# Surrogate-model predictions for possibly hypothetical materials (not calculations)

## In0.5Ga0.5As0.3125P0.6875/AlSb heterostructure, (001) orientation, at the in-plane lattice constant of GaAs0.5Sb0.5
ML-HSE06+SOC results
estimated second layer's gap: 1.06 eV

## ZnO/AlxGa1−xN (x = 0.6875) heterostructure, (0001) orientation, at the in-plane lattice constant of AlN
ML-HSE06+SOC results
estimated second layer's gap: 4.50 eV

## InAs0.3125P0.6875/In0.9375Al0.0625As0.3125P0.6875 on InP(110)
ML-HSE06+SOC results
estimated second layer's gap: 1.17 eV

## Al0.625Ga0.375N/InN on Al0.3125Ga0.6875N(10−10)
ML-HSE06+SOC results
estimated second layer's gap: 0.77 eV

## InxAl1−xP (x = 0.125)/GaAs1−xPx (x = 0.4375) heterostructure, (001) orientation, at the in-plane lattice constant of InP
ML-HSE06+SOC results
estimated second layer's gap: 0.90 eV

## InxAl1−xAs (x = 0.75)/InxGa1−xSb (x = 0.1875) heterostructure, (001) orientation, at the in-plane lattice constant of AlSb
ML-HSE06+SOC results
estimated second layer's gap: 0.374 eV

## InxAl1−xP (x = 0.25)/Hg0.1875Cd0.8125S0.6875Se0.3125 heterostructure, (001) orientation, at the in-plane lattice constant of In0.625Al0.375As
ML-HSE06+SOC results
estimated second layer's gap: 1.38 eV

## AlP/InxGa1−xP (x = 0.1875) heterostructure, (001) orientation, at the in-plane lattice constant of GaAs
ML-HSE06+SOC results
estimated second layer's gap: 1.84 eV

## Si1−xGex (x = 0.875)/InxGa1−xP (x = 0.5625) heterostructure, (001) orientation, at the in-plane lattice constant of AlAs0.875Sb0.125
ML-HSE06+SOC results
estimated second layer's gap: 1.72 eV

## GaAs/Si heterostructure, (001) orientation, at the in-plane lattice constant of Si0.875Ge0.125
ML-HSE06+SOC results
estimated second layer's gap: 1.11 eV

## Cd0.8125Mg0.1875S0.375Se0.625/Zn0.25Cd0.5Mg0.25Se heterostructure, (001) orientation, at the in-plane lattice constant of InP
ML-HSE06+SOC results
estimated second layer's gap: 2.03 eV

## In0.375Al0.625As0.6875Sb0.3125/GaAs1−xSbx (x = 0.6875) heterostructure, (001) orientation, at the in-plane lattice constant of InP
ML-HSE06+SOC results
estimated second layer's gap: 0.636 eV

## InxGa1−xP (x = 0.625)/In0.0625Al0.3125Ga0.625P heterostructure, (001) orientation, at the in-plane lattice constant of Al0.8125Ga0.1875As
ML-HSE06+SOC results
estimated second layer's gap: 1.78 eV

## In0.5Al0.3125Ga0.1875Sb/In0.8125Al0.1875Sb on GaSb(110)
ML-HSE06+SOC results
estimated second layer's gap: 0.450 eV

## InxGa1−xAs (x = 0.9375)/In0.1875Al0.5625Ga0.25As heterostructure, (110) orientation, at the in-plane lattice constant of InP
ML-HSE06+SOC results
estimated second layer's gap: 1.37 eV

## AlxGa1−xP (x = 0.625)/GaAs1−xPx (x = 0.6875) heterostructure, (001) orientation, at the in-plane lattice constant of Al0.5Ga0.5P
ML-HSE06+SOC results
estimated second layer's gap: 1.98 eV

## Si1−xGex (x = 0.65625)/Si heterostructure, (001) orientation, at the in-plane lattice constant of Si0.75Ge0.25
ML-HSE06+SOC results
estimated second layer's gap: 0.96 eV

## InAs1−xSbx (x = 0.125)/InxAl1−xSb (x = 0.625) heterostructure, (001) orientation, at the in-plane lattice constant of GaSb
ML-HSE06+SOC results
estimated second layer's gap: 0.78 eV

## MgS1−xSex (x = 0.875)/AlxGa1−xAs (x = 0.875) heterostructure, (110) orientation, at the in-plane lattice constant of AlP0.625Sb0.375
ML-HSE06+SOC results
estimated second layer's gap: 2.02 eV

## In0.625Al0.375As/Al0.4375Ga0.5625As0.25Sb0.75 on GaSb(001)
ML-HSE06+SOC results
estimated second layer's gap: 0.98 eV

## In0.625Al0.125Ga0.25P/InAs heterostructure, (001) orientation, at the in-plane lattice constant of InP
ML-HSE06+SOC results
estimated second layer's gap: 0.338 eV

## HgxMg1−xSe (x = 0.4375)/In0.3125Al0.375Ga0.3125As0.3125Sb0.6875 heterostructure, (001) orientation, at the in-plane lattice constant of AlAs0.25Sb0.75
ML-HSE06+SOC results
estimated second layer's gap: 0.87 eV

## InAs/In0.25Al0.75As0.3125P0.6875 heterostructure, (110) orientation, at the in-plane lattice constant of InAs0.4375P0.5625
ML-HSE06+SOC results
estimated second layer's gap: 1.43 eV

## InxAl1−xP (x = 0.5)/Zn0.4375Cd0.5625S0.6875Se0.3125 heterostructure, (110) orientation, at the in-plane lattice constant of Ge
ML-HSE06+SOC results
estimated second layer's gap: 2.16 eV

## AlSb/CdS1−xSex (x = 0.4375) heterostructure, (001) orientation, at the in-plane lattice constant of CdTe
ML-HSE06+SOC results
estimated second layer's gap: 0.85 eV

## ZnS1−xSex (x = 0.125)/CdS heterostructure, (001) orientation, at the in-plane lattice constant of ZnS0.9375Te0.0625
ML-HSE06+SOC results
estimated second layer's gap: 1.96 eV

## InxGa1−xAs (x = 0.375)/AlxGa1−xAs (x = 0.125) heterostructure, (001) orientation, at the in-plane lattice constant of Si0.84Ge0.16
ML-HSE06+SOC results
estimated second layer's gap: 1.34 eV

## InxGa1−xP (x = 0.75)/GaAs1−xPx (x = 0.4375) heterostructure, (001) orientation, at the in-plane lattice constant of In0.47Al0.53As
ML-HSE06+SOC results
estimated second layer's gap: 0.94 eV

## Ge/In0.1875Al0.5Ga0.3125P heterostructure, (001) orientation, at the in-plane lattice constant of GaAs
ML-HSE06+SOC results
estimated second layer's gap: 1.94 eV

## Al0.6875Ga0.3125As0.6875P0.3125/GaAs1−xPx (x = 0.625) heterostructure, (001) orientation, at the in-plane lattice constant of GaAs
ML-HSE06+SOC results
estimated second layer's gap: 1.69 eV

## Al0.875Ga0.125As0.625P0.375/AlAs0.375P0.5625Sb0.0625 heterostructure, (001) orientation, at the in-plane lattice constant of Si0.5Ge0.5
ML-HSE06+SOC results
estimated second layer's gap: 1.74 eV

## Si0.40625Ge0.5Sn0.09375/Si1−xGex (x = 0.84375) heterostructure, (001) orientation, at the in-plane lattice constant of Si0.375Ge0.625
ML-HSE06+SOC results
estimated second layer's gap: 0.84 eV